At the ML-r2SCAN with hybrid band edges level, amorphous Ca₀.₇Si₀.₃O₁.₃ deposited on AlGaAs₂ (remark: a learned potential made the glass; this method failed a lab check) shows a conduction band offset ΔE_c (positive if lower in AlGaAs₂) of 1.5 eV.
According to ML-r2SCAN with HSE06 band edges, a hydrogen interstitial (Hᵢ) in TbMo₂SbO₉ (C2/c, monoclinic) (remark: further charges may be stable; 4f levels left out) has an E(0/+1) - E_VBM of 2.8 eV.
At the ML-r2SCAN meta-GGA level, a LaCu₂/4H-SiC (0001) Schottky junction shows an interfacial energy γ of 1.3 J m⁻².
At the ML-r2SCAN with hybrid band edges level, amorphous Ge₀.₉In₀.₁O₁.₉₅ deposited on 3C-SiC (remark: a learned potential made the glass; this method failed a lab check) shows a conduction band offset ΔE_c (positive if lower in 3C-SiC) of 0.3 eV.
At the ML-r2SCAN with hybrid band edges level, amorphous La₀.₅Ti₀.₅O₁.₂₇N₀.₃₂ deposited on WS₂ monolayer (remark: a learned potential made the glass; this method failed a lab check) shows a conduction band offset ΔE_c (positive if lower in WS₂) of 2.2 eV.
According to ML-HSE06 + spin-orbit coupling, the In₀.₇₅Al₀.₂₅P₀.₉₃₇₅Sb₀.₀₆₂₅/Al₀.₁₈₇₅Ga₀.₈₁₂₅As₀.₁₈₇₅P₀.₃₇₅Sb₀.₄₃₇₅ interface (substrate: MgS₀.₆₈₇₅Se₀.₃₁₂₅(110)) (remark: this method failed a lab check) has a conduction band offset ΔE_c (positive if lower in In₀.₇₅Al₀.₂₅P₀.₉₃₇₅Sb₀.₀₆₂₅) of 0.2 eV.
According to ML-r2SCAN+rVV10 with HSE06 band edges, a Rh (111) coating on WO₃ (001) has an E_c − E_F at the interface of 0.3 eV.
According to ML-r2SCAN meta-GGA, the amorphous SiO₂/largely disordered Ni₃Hf interface (remark: a learned potential made the glass; this method failed a lab check) has an effective work function of 3.9 eV.